According to ML-HSE06, HfNBr [#59] has a predicted electronic band gap of 3.3 eV.